Estimates, from a fitted model

For each compound: ML-estimated formation energy [eV/atom]; ML-estimated Debye temperature [K]; ML-estimated thermal conductivity λ [W/(m K)]; ML-estimated mean atomic volume [Å³/atom]; ML-estimated shear modulus G [gigapascals]
AsNi₃: -0.32, 327, 13.5, 11.69, 54
Ge₂In: 0.05, 204, 23.5, 21.9, 19.2
BrH₂LiO₃: -0.81, 279, 1.00, 11.94, 12.2
ClORh: -0.87, 261, 14.3, 16.10, 27.3
NbO₁₄SmTa₄: -3.17, 407, 1.54, 12.52, 71
Cl₁₃Ga₃Pb₂: -1.31, 153, 0.65, 28.3, 7.0
Al₁₁Ca₃: -0.25, 366, 34.5, 21.0, 23.2
Cd₃Cl₄S₂Zn: -1.15, 200, 1.00, 24.1, 13.8
Na₀.₁₅K₀.₈₅BF₄ (space group Pnma): -3.24, 260, 2.04, 13.55, 8.9
Ag₀.₀₂Ti₀.₉₈B₁.₉₇: -1.08, 1181, 99, 8.61, 253
AuNi₂Si: -0.31, 266, 25.1, 12.49, 46.7
Ru₂SnTi: -0.65, 444, 10.1, 15.08, 122
AgF₂IO₂: -0.85, 162, 0.429, 15.74, 9.6
Br₂OSr₂ (space group Ibam): -2.76, 205, 1.45, 26.8, 16.0
N6Br6: 0.23, 117, 2.03, 28.0, 4.25
Al₁₆Co₃Y₄: -0.51, 531, 31.9, 17.56, 73
Cl₁₁Er₃Pd: -2.14, 172, 1.20, 26.8, 9.6
Al₂BaH₈: -0.27, 386, 3.90, 12.05, 20.4
Eu₂HgO₄: -2.63, 272, 3.19, 15.47, 41.0
Cr₈Te₉ (space group R3̄m): -0.37, 203, 3.98, 22.3, 22.3
Be₂Se₄Si: -0.80, 331, 6.5, 20.1, 33.6
VAs5: -0.18, 308, 3.03, 18.81, 47.1
GdMn: -0.09, 235, 7.0, 22.8, 30.0
BiF₅Sr: -3.15, 283, 0.89, 14.55, 28.6
Nd5Ir7: -0.65, 190, 9.0, 20.3, 35.9
EuCd3Cl8: -1.70, 182, 0.99, 26.2, 10.9
P₅Tl₂: -0.04, 183, 1.67, 23.3, 15.0
Rb₂SnTe₃: -0.80, 120, 0.61, 41.5, 6.7
FeH₃O₃: -1.26, 548, 4.79, 8.04, 40.8
V6NiAg2O17: -2.03, 384, 1.66, 12.59, 33.9
Mg₂V: 0.09, 389, 14.0, 18.93, 34.9
GaO₃Rb₃: -1.83, 232, 1.24, 20.3, 14.9